Properties predicted by machine learning for known or invented materials (not calculations).

tetragonal GeO2(101) on top of tetragonal HfO2(101) / ML-r2SCAN+rVV10 (remark: this method failed a lab check) / work of separation 2.26 J/m²
Ir2 La2 O3 S2 (I4/mmm, tetragonal), neutral S monovacancy, S-rich / ML-r²SCAN / defect formation energy 2.45 eV
Pb2PrTaO6 (R-3) / ML-HSE / energy of formation -2.33 eV per atom
LaBO3 (lanthanum orthoborate) (C2/c, monoclinic) / ML-r2SCAN+rVV10 / mean electron mass 6.0 electron masses
interface between Ti(0001) and B-ended HfB2(0001) / ML-r2SCAN+rVV10 (remark: this method failed a lab check) / work of separation 6.59 J/m²
Ga1 Mg1 Zn1 (Cmce, orthorhombic) / ML-r²SCAN / energy of formation -0.10 eV per atom
Tl (elemental thallium) (I4_1/amd, tetragonal), dilute Cu solute / ML-r²SCAN / heat of solution from its element 1.01 eV
(211) chalcopyrite MgSnSb2 surface / ML-r2SCAN+rVV10 / surface energy 0.64 J/m²